# Values estimated by a neural network for known or invented materials (not first-principles results)

Calculations on AlMgCu₂Te₄ [I4̄2m] with ML-r²SCAN yield a plasma frequency of 2.6 eV. Calculations on Cu₄MnZr [F4̄3m] with ML-r²SCAN yield a plasma frequency of 3.6 eV. With ML-r²SCAN, we obtain for Cu₂Sc [Cmcm] a plasma frequency of 4.5 eV. With ML-r²SCAN, we obtain for Y₅Si₂Sb [I4/mcm] a plasma frequency of 1.9 eV.